Estimates for ideal, clean interfaces

film of Cu6Sn5 (001) [C2/c] on YbHg (100) [Pm-3m]
functional: ML-predicted r²SCAN+rVV10
interfacial work of separation: 2.33 J m⁻²

film of Yb (100) [Fm-3m] on GaP (100) [F-43m]
functional: ML-predicted r²SCAN+rVV10
remark: this method failed a lab check: work of separation
interfacial work of separation: 3.04 J m⁻²

film of YPt2 (110) [Fd-3m] on CaTiO3 (001) [Pnma]
functional: ML-predicted r²SCAN+rVV10
remark: this method failed a lab check: work of separation
interfacial work of separation: 1.75 J m⁻²

Nb(110) on NiSi(111) (MnP structure)
functional: ML-predicted r²SCAN+rVV10
remark: this method has passed no lab check, and failed one on pairs that react
interfacial work of separation: 4.21 J m⁻²

film of Pd3S (001) [Cmcm] on FePd (101) [P4/mmm]
functional: ML-predicted r²SCAN+rVV10
interfacial work of separation: 2.66 J m⁻²

Fm-3m Pt(111) on I4/mmm La2BiO2(101)
functional: ML-predicted r²SCAN+rVV10
interfacial work of separation: 2.43 J m⁻²

Fm-3m LaS(100) on P-3m1 Ni2In3(01-11)
functional: ML-predicted r²SCAN+rVV10
interfacial work of separation: 1.33 J m⁻²

film of Hf2Ge (211) [I4/mcm] on V2B3 (010) [Cmcm]
functional: ML-predicted r²SCAN+rVV10
interfacial work of separation: 4.29 J m⁻²

TiAl(101) on In2O3(110) (bixbyite structure)
functional: ML-predicted r²SCAN+rVV10
remark: this method failed a lab check: a work of adhesion's change between two substrates
interfacial work of separation: 2.96 J m⁻²

film of HgCdO2 (010) [C2/m] on PbSe (100) [Fm-3m]
functional: ML-predicted r²SCAN+rVV10
interfacial work of separation: 0.79 J m⁻²

Ni (111) in contact with BaO-terminated BaZrO3 (001)
functional: ML-predicted r²SCAN+rVV10
remark: this method failed a lab check: a work of adhesion's change between two substrates
interfacial work of separation: 1.04 J m⁻²

Fm-3m Mg2Ge(111) on F-43m ZnSe(110)
functional: ML-predicted r²SCAN+rVV10
interfacial work of separation: 0.63 J m⁻²

film of TmAu (110) [Pm-3m] on GaAs (110) [F-43m]
functional: ML-predicted r²SCAN+rVV10
remark: this method failed a lab check: work of separation
interfacial work of separation: 1.71 J m⁻²

film of Cs2O (0001) [R-3m] on K2PtCl4 (100) [P4/mmm]
functional: ML-predicted r²SCAN+rVV10
interfacial work of separation: 0.33 J m⁻²

Pm-3m Cu3Au(111) on Pnma Sr2Si(010)
functional: ML-predicted r²SCAN+rVV10
remark: this method failed a lab check: work of separation
interfacial work of separation: 2.01 J m⁻²

film of Rh (110) [Fm-3m] on Rb2Se3 (110) [Cmc21]
functional: ML-predicted r²SCAN+rVV10
remark: this method failed a lab check: work of separation
interfacial work of separation: 2.14 J m⁻²